Neural-network predictions for materials that may not exist:

Calculations on Se8O23 [P2/c] with ML-HSE06 yield an estimated band gap of 3.17 eV.